compound; space group; theory; remark; result
YCo2Pd; Fm-3m; ML-DFT (r2SCAN); -; shear modulus G 33.1 GPa
junction between Ag0.5K0.5TaO3 and Bi0.5La0.5GaO3 grown on LaAl0.5Lu0.5O3(001); -; an ML model of a dielectric-dependent hybrid+SOC; this method failed a lab check; ΔEv (K0.5Ag0.5TaO3 relative to La0.5Bi0.5GaO3) -0.35 eV
LaOBr(001) (matlockite structure) covered by Au(111); -; ML-r2SCAN+rVV10; this method failed a lab check; interfacial work of separation 0.36 J m⁻²
BiOCl monolayer/Mo(110); -; ML-r2SCAN+rVV10 with HSE06 band edges; this method failed a lab check; Schottky barrier to the conduction band -0.43 eV